* film of crystalline BaC on HfO2, interfacial oxygen 2 nm⁻²: ML-DFT (r2SCAN) (remark: a learned potential made the glass; this method failed a lab check) eWF 3.43 eV